{"compound": "CaAg2C2O6", "space_group": "P-1", "method": "ML-r2SCAN", "average electron effective mass [m0]": 0.68}
{"compound": "ScCu2Ga/AlGaN2(0001) stack", "method": "ML-r2SCAN with HSE06 band edges", "remark": "this method failed a lab check", "n-type barrier height [eV]": 1.70}